ML-r²SCAN predicts that TiV4GeB2 [I4/mcm] has an estimated electronic band gap of 0.00 eV.